Surrogate-model predictions

ML-predicted HSE06 gives a nearest-neighbor pair of interstitial Fe and a Ba atom occupying a Ga site in crystalline InGaZnO4, with Ga and Zn ordered in rows an energy lowering upon pairing, Ba_Ga(-1) + Fe_i(+2) → Ba_Ga–Fe_i(+1) of 1.07 eV.